Surrogate-model predictions

Formula & Method & Remark & Result \\
\hline
cubic Mo(111)/cubic MgPd(100) & ML-r2SCAN+rVV10 & - & work of separation (WoS) 3.76 J/m² \\
cubic Y2Ti2O7(110)/orthorhombic Sr2SnS4(100) & ML-r2SCAN+rVV10 & - & work of separation (WoS) 0.84 J/m² \\
ZrC(001) (rock salt structure) with a Pt(111) overlayer & ML-r2SCAN+rVV10 & this method has passed no lab check, and failed one on pairs that react & interfacial cleavage energy 3.39 J/m² \\
Fd-3m ZrMo2(110) on R-3m KPrO2(10-14) & ML-r2SCAN+rVV10 & this method failed a lab check: work of separation & work of separation (WoS) 1.23 J/m² \\